Estimates, from a fitted model

Columns: ML-estimated bulk modulus B [GPa]; ML-estimated highest optical phonon frequency [cm-1]; ML-estimated formation enthalpy per atom [eV/atom]; ML-estimated atomic volume [Å³ per atom]
Ca2 Hf1 O6 Si1 | 173, 917, -3.6, 11.45
Co1 Li2 O3 | 89, 666, -1.7, 8.48
Au1 Ni2 | 179, 252, 0.02, 12.93
Ho1 Mo1 Zn11 | 97, 277, -0.20, 15.78
Mo$_{0.9}$Se$_{0.1}$ | 238, 295, -0.06, 15.62
B3 La5 N8 | 122, 1452, -1.5, 14.32
Mg0.98Fe0.02SiO3 | 155, 971, -3.2, 9.93
Nb$_{0.1}$Se$_{0.9}$B | 49.3, 961, -0.39, 16.50